Estimates for ideal, clean interfaces

With ML-predicted r2SCAN+rVV10, we obtain for hexagonal VB2(10-11) on top of orthorhombic BiTi8O7(010) a work of separation of 2.51 J/m².
With ML-predicted r2SCAN+rVV10, we obtain for orthorhombic NiGe(001) on top of cubic LuPd(110) a work of separation of 2.56 J/m².
Calculations on monoclinic Ti8Se3(001) on top of cubic Ge(110) with ML-predicted r2SCAN+rVV10 (remark: this method failed a lab check: work of separation) yield a work of separation of 2.45 J/m².
Calculations on cubic Fe(100) on top of bcc Cr(110) with ML-predicted r2SCAN+rVV10 yield a work of separation of 4.43 J/m².
With ML-predicted r2SCAN+rVV10, we obtain for Imm2 Cu2GeTe3(101) on P4/mmm FeNi(001) a work of separation of 2.42 J/m².
With ML-predicted r2SCAN+rVV10, we obtain for the K(110)/wolframite-type MgWO4(010) interface (remark: this method failed a lab check: a work of adhesion's change between two substrates) a work of separation of 0.56 J/m².
Calculations on tetragonal TmOI(001) on top of rhombohedral Ba3As2O8(01-12) with ML-predicted r2SCAN+rVV10 yield a work of separation of 0.26 J/m².
Calculations on the Ba(110)/Ti-ended 211 MAX-type Ti2AlN(0001) interface with ML-predicted r2SCAN+rVV10 (remark: this method has passed no lab check, and failed one on pairs that react) yield a work of separation of 2.02 J/m².
Calculations on F-43m NbRuSb(110) on R-3 Ba2BiSbO6(11-20) with ML-predicted r2SCAN+rVV10 yield a work of separation of 2.23 J/m².
Calculations on Im-3m W(110) on P3121 GeO2(10-10) with ML-predicted r2SCAN+rVV10 (remark: this method failed a lab check: work of separation) yield a work of separation of 3.35 J/m².
With ML-predicted r2SCAN+rVV10, we obtain for Fm-3m Pd(100) on Im-3m Li(110) a work of separation of 3.38 J/m².
With ML-predicted r2SCAN+rVV10, we obtain for orthorhombic Pd3S(110) on top of tetragonal MnIr(110) a work of separation of 3.33 J/m².